Estimated by a model fitted to DFT

crystal & space group & system & theory & remark & result \\
\hline
HfO2 & Pca21 & La on Hf's site next to Se on O's site & ML-HSE06 & shallow levels aren't counted & charge-state transition level (-/2-) referenced to the VBM 5.82 eV \\
sapphire (Al$_{2}$O$_{3}$) & - & iron–nickel defect pair (Fe$_\text{i}$–Ni$_\text{i}$) & ML-HSE06 & shallow levels aren't counted & charge-state transition level (3+/2+) referenced to the VBM 2.54 eV \\